Calculated results with some random noise added

Within approximate HSE06, the platinum-lithium pair (Pt_Si–Liᵢ) in diamond cubic Si (No. 227) is found to have a binding energy (positive if they attract) (Fermi level at the conduction band's bottom) of 1.16 eV.
Within approximate HSE06, B on Si's site next to interstitial O in 4H-SiC (P63mc) (remark: B_Si–O_i(+1) can rearrange into a lower defect; B_Si–O_i can rearrange into a lower defect) is found to have a transition level below conduction band (+1/0) of 2.21 eV.
Bromine diffusing interstitially in Al₂O₃ (No. 12) (θ-phase, 1+ charge state) was studied in approximate r2SCAN, where its migration barrier (along [0 1 0]) equals 0.61 eV.